Neural-network predictions for known or invented materials

formula & method & remark & work of separation [J m-2] \\
\hline
hexagonal BeO(11-20) covered by triclinic HfZrO4(110) [baddeleyite (110)] & ML-r2SCAN+rVV10 & this method failed a lab check & 1.37 \\
orthorhombic Bi2SiO5(110) covered by cubic PbS(100), coincidence cell 2 & ML-r2SCAN+rVV10 & this method failed a lab check & 0.63 \\
monoclinic LaTaO4(001) covered by cubic DyH2(111) & ML-r2SCAN+rVV10 & this method failed a lab check & 1.19 \\
hexagonal Ta2GaC(0001) covered by tetragonal Pt3Ge(101) & ML-r2SCAN+rVV10 & this method failed a lab check & 5.24 \\